Estimates, from a fitted model

For each compound: ML-estimated E_g [electron volts]; ML-estimated shear modulus μ [GPa]; ML-estimated Debye θ [kelvin]
Cs3LaDy3As3S12, 2.36 15.5 200
TaCoSr2O6, 2.12 101 480
Se0.95O0.05, 1.89 8.7 150
MnBr0.06I1.94, 4.12 9.2 140
CuGa0.12In0.88Se2, 1.07 22.6 230
AgPSe2, 1.89 14.4 180
Cs2Cd0.3Hg5.7S7, 1.66 13.4 150
P63mc BSb0.29N0.71, 1.75 100 680
ZnRbPO4, 6.34 21.3 320
Ga1.98Cu0.02Te2.99, 1.06 16.7 190
Ga0.26In0.74As0.7Sb0.3, 0.35 29.2 250
SiC0.92O0.08, 2.82 163 1000
PrCr3S6, 0.91 47.8 370
Mn0.98P0.02Se2, 1.53 28.6 250
I-42m Cu2.4O0.6PSe4, 1.27 17.3 220
Li2.88Na0.12Sb, 1.55 25.2 350